ML estimates for materials that may not exist (not simulated directly):

[ML-DFT-r2SCAN] Ti5CTe4 (R-3m), Vac_Te^0, Te-rich: E_form = 2.54 eV
[ML-DFT-r2SCAN] Hf2Rh12As7 (P-6), neutral Hf vacancy, Hf-rich: E_form = 2.66 eV
[ML-r2SCAN+rVV10] thallium(I) orthoborate (Tl3BO3) (P6_3/m), Vac_O^0, O-rich: E_form = 4.86 eV
[ML-r2SCAN+rVV10] Zn2In2AgRhS7 (P2_1), Vac_Ag^0, Ag-rich: E_form = 1.15 eV
[ML-r2SCAN+U+rVV10] NiCl2·H2O (Pnma), Vac_Cl^0, Cl-rich: E_form = 3.38 eV
[ML-DFT-r2SCAN] LaPtMo (P-62m), Vac_La^0, La-rich: E_form = 3.22 eV
[ML-DFT-r2SCAN] CaGa2AlON3 (P3m1), Vac_O^0, O-rich: E_form = 5.67 eV
[ML-DFT-r2SCAN] YMnBi2 (P-3m1), Vac_Bi^0, Bi-rich: E_form = 2.38 eV